None of the values below was calculated or measured; each is a machine-learned estimate of what the named method would yield. Some random noise has been added.

The estimated HSE06 prediction for the binding energy (energy released when two neutral defects form a neutral pair) of a pair of adjacent defects in monolayer WSe2 comprising one Sb atom in place of a host Se atom and one S atom adsorbed on the sheet is 0.8 eV.
Using estimated HSE06, we find that the neutral complex binding energy for the nearest-neighbour pair of substitutional H on the Si site and B at a site normally held by Ge in SiGe (F-43m) is about 0.4 eV.
Note on Si3N4(10-10) (β-silicon nitride structure) covered first with 0.33 ML of B and then with Cr(110) (remark: not checked against measurements): interfacial work of separation (both surfaces relaxed, impurity retained by the one that binds it more strongly) with estimated r2SCAN is 2.7 J/m².
Q: What is the estimated r2SCAN+rVV10 relaxed interfacial work of separation for the Al3Sc(111)/Ta2C(01-11) (anti-CdI2 structure) junction incorporating 0.21 ML of O (remark: this method has passed no lab check, and failed one on pairs that react)? A: 2.08 J/m2.
For a system consisting of MoB2(10-14) (rhombohedral MoB2 structure) covered first with F at a dose of 2.9e14 cm^-2 and then with Ir(111) (remark: this method has passed no lab check, and failed one on pairs that react), the estimated r2SCAN+rVV10 relaxed work of separation (impurity left on the energetically preferred surface) is 2.5 J/m².
If you need the interfacial dopant segregation energy for interstitial Na at the plane of contact between amorphous Y0.8Sr0.2O1.4 and Si(001) (remark: an idealized interface; a learned potential made the glass), estimated r2SCAN gives -2.90 eV.
If you need the relaxed interfacial work of separation for Cu(111) bonded to β-gallia-type Ga2O3(100) with 11.4 F atoms per square nanometre in between (remark: not checked against measurements), estimated r2SCAN gives 0.4 J/m².
The segregation energy (dopant energy at the best interface site minus that inside the semiconductor) for one Bi atom in place of a host Si atom at the interface between Pd5In3 (relaxed from COD 1539292) and Si(111) (remark: an idealized interface), according to estimated r2SCAN, is -0.98 eV.
Turning to the defect in Si made by adding a single Al interstitial to the TeV complex (remark: all defects neutral), the estimated HSE06 interstitial-to-cluster binding energy amounts to 5.5 eV.
